Surrogate-model predictions

At the estimated r2SCAN+rVV10 level, hexagonal Ti(0001) with a hexagonal ZrNi3(10-10) overlayer shows a work of separation W_sep of 5.11 J/m².
At the estimated r2SCAN+rVV10 level, orthorhombic Ca3SiO(001) with an orthorhombic Nb2B3(010) overlayer (remark: this method failed a lab check: work of separation) shows a work of separation W_sep of 1.27 J/m².
At the estimated r2SCAN+rVV10 level, hexagonal BaAgSb(0001) with an orthorhombic PtSi(101) overlayer (remark: this method failed a lab check: work of separation) shows a work of separation W_sep of 0.9 J/m².
At the estimated r2SCAN+rVV10 level, Pnma Ni3B(010) on Pm-3m FeRh(110) shows a work of separation W_sep of 4.68 J/m².
At the estimated r2SCAN+rVV10 level, cubic TiIr3(100) with a cubic LaS(100) overlayer shows a work of separation W_sep of 2.78 J/m².
According to estimated r2SCAN+rVV10, tetragonal CuInSe2(101) with a hexagonal ScB2(10-11) overlayer (remark: this method failed a lab check: work of separation) has a work of separation W_sep of 1.87 J/m².
According to estimated r2SCAN+rVV10, tetragonal AgGaS2(101) with a hexagonal TaB2(10-11) overlayer (remark: this method failed a lab check: work of separation) has a work of separation W_sep of 1.3 J/m².
At the estimated r2SCAN+rVV10 level, α-Li2O(111) with a trigonal La2O2Se(0001) overlayer shows a work of separation W_sep of 0.54 J/m².
According to estimated r2SCAN+rVV10, tetragonal Nb5Ge3(110) with a tetragonal TaO2(100) overlayer has a work of separation W_sep of 2.26 J/m².
According to estimated r2SCAN+rVV10, orthorhombic Hf3AlN(001) with a cubic LaMg(110) overlayer has a work of separation W_sep of 2.17 J/m².
According to estimated r2SCAN+rVV10, rhombohedral Bi2Te3(0001) with a FeSi-type PdGa(111) overlayer (remark: this method failed a lab check: work of separation) has a work of separation W_sep of 0.94 J/m².
According to estimated r2SCAN+rVV10, I4/m Ti5Te4(110) on P63/mmc PdTe(0001) has a work of separation W_sep of 1.45 J/m².
At the estimated r2SCAN+rVV10 level, Pm-3m ErMg(110) on Pm-3m Sc3InN(100) shows a work of separation W_sep of 2.16 J/m².
According to estimated r2SCAN+rVV10, tetragonal Bi2O2Se(101) with a hexagonal Hf2S(0001) overlayer (remark: this method failed a lab check: work of separation) has a work of separation W_sep of 3.92 J/m².
At the estimated r2SCAN+rVV10 level, orthorhombic Cr3C2(001) with a hexagonal HfB2(0001) overlayer shows a work of separation W_sep of 5.07 J/m².
At the estimated r2SCAN+rVV10 level, cubic ZrMo2(110) with an antifluorite Ir2P(110) overlayer shows a work of separation W_sep of 5.31 J/m².